None of the values below was calculated or measured; each is a machine-learned estimate of what the named method would yield. Some random noise has been added.

Q: What is the estimated HSE06 total association energy (energy released when the vacancy and all dopants come together, all species neutral) for the Zn2BV complex in Si? A: 4.2 eV.
System: fluorite-type PbF2(110) covered first with Cl at 5.1 atoms per nm² and then with Os(0001) (remark: this method failed a lab check: a work of adhesion's change between two substrates); functional: estimated r2SCAN+rVV10; relaxed work of separation (impurity left on the energetically preferred surface): 0.3 J/m2.
Using estimated r2SCAN+rVV10, we find that the impurity-modified work of separation for the Cu(111)/Sc-ended aluminium diboride-type ScB2(0001) interface after the addition of an amount of N equivalent to 0.57 ML (remark: this method has passed no lab check, and failed one on pairs that react) is about 3.3 J/m2.
[estimated r2SCAN] The segregation energy for one Au atom in an interstitial position at the interface that Si(110) forms with V3Si (remark: an idealized interface) is about -2.3 eV.
If you need the pair stabilization energy (energy saved by combining two neutral defects into a neutral complex) for the 1NN complex of the V_Mo defect with one Bi atom in place of a host S atom in monolayer MoS2, estimated HSE06 gives about 2.2 eV.
Question: For an interface holding 0.38 ML of Mn between CoAl(110) and V-ended VB2(0001) (aluminium diboride structure) (remark: this method has passed no lab check, and failed one on pairs that react), what is the interfacial work of separation (both surfaces relaxed, impurity retained by the one that binds it more strongly) in estimated r2SCAN+rVV10? Answer: 3.8 J/m².
In the case of a single Se atom replacing Si directly beside Ru substituting for Ge in SiGe, the defect-pair binding energy (all species neutral, positive for attraction) from estimated HSE06 is 1.63 eV.
The estimated r2SCAN minimum segregation energy (interface minus semiconductor interior, at the most favourable site) for a single Ru interstitial in the interfacial region of PtGe/Si(111) (remark: an idealized interface) is -2.40 eV.
System: the Cu_i defect at the Ta2AlC/Si(111) interface (remark: an idealized interface); functional: estimated r2SCAN; interfacial segregation energy: -1.6 eV.
Estimated r2SCAN+rVV10 predicts the relaxed separation work (lower of the values for leaving the impurity on the film or on the substrate) for the Zr(0001)/Hf-ended aluminium diboride-type HfB2(0001) junction incorporating H at an areal density of 3.4 nm^-2 (remark: this method has passed no lab check, and failed one on pairs that react) to be 3.5 J/m2.
The predicted energy of segregation (dopant at the optimal interface site minus dopant in the semiconductor) for a single Cu interstitial placed at the Tl-on-Si(001) interface (remark: an idealized interface), using estimated r2SCAN, is -1.39 eV.
